Approximate values from a learned model for possibly hypothetical materials.

With ML-r²SCAN, we obtain for triclinic Zn3Rh2TiO8 in P-1 a compression modulus of 184 GPa.